Task: estimate the ML-r2SCAN + spin-orbit coupling result for SrYReN4 (#11).
Answer: conduction-band spin-splitting coefficient α 0.0000 eV Å

Task: estimate the ML-r2SCAN + spin-orbit coupling result for Rb2TeOF4 (#63).
Answer: conduction-band spin-splitting coefficient α 0.0000 eV Å

Task: estimate the ML-r2SCAN + spin-orbit coupling result for PrZnO2F (#99).
Answer: conduction-band spin-splitting coefficient α 0.0794 eV Å

Task: estimate the ML-r2SCAN + spin-orbit coupling result for ordered HfMg0.5Hg1.5As3P3 (#82).
Answer: conduction-band spin-splitting coefficient α 0.1453 eV Å

Q: What does ML-r2SCAN + spin-orbit coupling give for Cu3ZrTeI5 (#144)?
A: The conduction-band spin-splitting coefficient α is 0.1210 eV Å.

Task: estimate the ML-r2SCAN + spin-orbit coupling result for Li16H13BrFP3O2Te (#2).
Answer: conduction-band spin-splitting coefficient α 0.0000 eV Å

Task: estimate the ML-r2SCAN + spin-orbit coupling result for Tl2SeO3 (P21/c).
Answer: conduction-band spin-splitting coefficient α 0.0000 eV Å

Task: estimate the ML-r2SCAN + spin-orbit coupling result for Rb2AuBiS4 (#11).
Answer: conduction-band spin-splitting coefficient α 0.0000 eV Å

Q: What does ML-r2SCAN + spin-orbit coupling give for Rb2Ce2Zr5O14 (#12)?
A: The conduction-band spin-splitting coefficient α is 0.0000 eV Å.

Q: What does ML-r2SCAN + spin-orbit coupling give for SnSBr2 (#2)?
A: The conduction-band spin-splitting coefficient α is 0.0000 eV Å.

Q: What does ML-r2SCAN + spin-orbit coupling give for ScAl13N14 (#143)?
A: The conduction-band spin-splitting coefficient α is 0.0558 eV Å.

Q: What does ML-r2SCAN + spin-orbit coupling give for YCuSe2 (#166)?
A: The conduction-band spin-splitting coefficient α is 0.0000 eV Å.

Task: estimate the ML-r2SCAN + spin-orbit coupling result for Ce7TcPo14S2Br16 (#11).
Answer: conduction-band spin-splitting coefficient α 0.0000 eV Å

Task: estimate the ML-r2SCAN + spin-orbit coupling result for Zn14H18Cl2I2N2 (P-1).
Answer: conduction-band spin-splitting coefficient α 0.0000 eV Å

Task: estimate the ML-r2SCAN + spin-orbit coupling result for NaVWO6 (#163).
Answer: conduction-band spin-splitting coefficient α 0.0000 eV Å

Q: What does ML-r2SCAN + spin-orbit coupling give for Ag10Mo2AsNO8 (P-1)?
A: The conduction-band spin-splitting coefficient α is 0.0000 eV Å.

Task: estimate the ML-r2SCAN + spin-orbit coupling result for Sr(BH4)2 (#84).
Answer: conduction-band spin-splitting coefficient α 0.0000 eV Å

Task: estimate the ML-r2SCAN + spin-orbit coupling result for K2CaMo2O8 (#166).
Answer: conduction-band spin-splitting coefficient α 0.0000 eV Å

Q: What does ML-r2SCAN + spin-orbit coupling give for SrIn2S4 (Cccm)?
A: The conduction-band spin-splitting coefficient α is 0.0000 eV Å.

Q: What does ML-r2SCAN + spin-orbit coupling give for Fr2ZnSe2 (#72)?
A: The conduction-band spin-splitting coefficient α is 0.0000 eV Å.

Task: estimate the ML-r2SCAN + spin-orbit coupling result for Ag2CdBr3Cl (Cm).
Answer: conduction-band spin-splitting coefficient α 0.0799 eV Å

Q: What does ML-r2SCAN + spin-orbit coupling give for Gd2SiO4(CO3) (#2)?
A: The conduction-band spin-splitting coefficient α is 0.0000 eV Å.

Task: estimate the ML-r2SCAN + spin-orbit coupling result for Cs2AgAuBr6 (P1).
Answer: conduction-band spin-splitting coefficient α 0.1683 eV Å

Task: estimate the ML-r2SCAN + spin-orbit coupling result for RbNbO(SeO4)2 (#62).
Answer: conduction-band spin-splitting coefficient α 0.0000 eV Å

Q: What does ML-r2SCAN + spin-orbit coupling give for Ru4H12N2O13Si6 (#15)?
A: The conduction-band spin-splitting coefficient α is 0.0000 eV Å.

Q: What does ML-r2SCAN + spin-orbit coupling give for Si8H8I2N2OIrTe (#2)?
A: The conduction-band spin-splitting coefficient α is 0.0000 eV Å.

Task: estimate the ML-r2SCAN + spin-orbit coupling result for Tl2AcYS4 (#10).
Answer: conduction-band spin-splitting coefficient α 0.0000 eV Å

Task: estimate the ML-r2SCAN + spin-orbit coupling result for RbSc2Br7 (#2).
Answer: conduction-band spin-splitting coefficient α 0.0000 eV Å

Task: estimate the ML-r2SCAN + spin-orbit coupling result for CdB12H12 (C2/c).
Answer: conduction-band spin-splitting coefficient α 0.0000 eV Å

Task: estimate the ML-r2SCAN + spin-orbit coupling result for FrH5I2O6F4 (#14).
Answer: conduction-band spin-splitting coefficient α 0.0000 eV Å

Task: estimate the ML-r2SCAN + spin-orbit coupling result for NaRbGeF6 (#149).
Answer: conduction-band spin-splitting coefficient α 0.0553 eV Å

Task: estimate the ML-r2SCAN + spin-orbit coupling result for Tl2BeSnSe4 (I-42m).
Answer: conduction-band spin-splitting coefficient α 0.1268 eV Å